Estimates, from a fitted model

So the ML-estimated static dielectric constant of SeF4 is 7.0.
So the ML-estimated high-frequency dielectric constant of Cr2Ge3Se6S3 is 9.4.
So the ML-estimated E_g of KFeCu3S4 is 0.9 eV.
So the ML-estimated E_g of Al2FeS4 is 1.8 eV.
So the ML-estimated shear modulus of triclinic H5P3S10 (P-1) is 6.2 gigapascals.
So the ML-estimated thermal conductivity of Sm3Al5O12 is 5.2 W/(m K).
So the ML-estimated E_g of Ca3.4La0.6Bi3 is 0.50 eV.
So the ML-estimated E_g of DyFe0.9Co0.1O3 is 2.0 eV.